Approximate values from a learned model for possibly hypothetical materials (not first-principles results).

Q: What does ML-r²SCAN give for RbBe(BF4)F2 (Pm)?
A: The energy offset of the second conduction band from the first is 1.9 eV.

Task: estimate the ML-r²SCAN result for N2O3Y4 (Pnnm).
Answer: energy offset of the second conduction band from the first 0.3 eV

Q: What does ML-r²SCAN give for Ag3Cs3Ge2O9Si (C2/m)?
A: The energy offset of the second conduction band from the first is 1.5 eV.

Q: What does ML-r2SCAN+rVV10 give for Br5MgRbSr (C2/c)?
A: The energy offset of the second conduction band from the first is 1.1 eV.

Task: estimate the ML-r²SCAN result for SrAgP (I41md).
Answer: energy offset of the second conduction band from the first 0.8 eV

Q: What does ML-r2SCAN+rVV10 give for Br4GeLiNa (Imma)?
A: The energy offset of the second conduction band from the first is 0.2 eV.

Task: estimate the ML-r²SCAN result for BaO3S (P2_1/m).
Answer: energy offset of the second conduction band from the first 0.1 eV

Q: What does ML-r2SCAN+rVV10 give for ClH6N2Rb (C2/c)?
A: The energy offset of the second conduction band from the first is 1.7 eV.

Task: estimate the ML-r2SCAN+rVV10 result for BaCs6Te10V2 (Cm).
Answer: energy offset of the second conduction band from the first 0.1 eV

Task: estimate the ML-r²SCAN result for Cu4Pa3NbO12 (R-3m).
Answer: energy offset of the second conduction band from the first 0.0 eV

Q: What does ML-r2SCAN+rVV10 give for Br2SeSn2 (P4_2/m)?
A: The energy offset of the second conduction band from the first is 0.2 eV.

Task: estimate the ML-r²SCAN result for Ba2Na2GaS2F4 (Cc).
Answer: energy offset of the second conduction band from the first 0.8 eV

Task: estimate the ML-r2SCAN+rVV10 result for Ba3P3Sc (Pnma).
Answer: energy offset of the second conduction band from the first 0.0 eV

Task: estimate the ML-r2SCAN+rVV10 result for Ce3Cu6DyK7S14 (P4/nmm).
Answer: energy offset of the second conduction band from the first 0.0 eV

Q: What does ML-r2SCAN+rVV10 give for Au31KS16 (R-3m)?
A: The energy offset of the second conduction band from the first is 0.1 eV.

Task: estimate the ML-r2SCAN+rVV10 result for ErOI (Pmmn).
Answer: energy offset of the second conduction band from the first 0.1 eV